Within ML-r2SCAN, Y2Al3Si2 (C2/m, no. 12) is found to have a reflectivity for light of wavelength 633 nm of 57 %. Ta3ZnB4 (Pmmm, no. 47) was studied in ML-r2SCAN, where its reflectivity for light of wavelength 633 nm equals 52 %. Nb3Ti3B4 (Amm2, no. 38) was studied in ML-r2SCAN, where its reflectivity for light of wavelength 633 nm equals 53 %. Within ML-r²SCAN+rVV10, Ca7As3O2 (Cmmm, no. 65) is found to have a reflectivity for light of wavelength 633 nm of 17 %.